{"compound": "Cd2ZrO4", "space_group": "R3m", "system": "absolute temperature 300 K", "method": "ML-r2SCAN+rVV10", "isotopically pure lattice thermal conductivity [W/(m K)]": 3.9}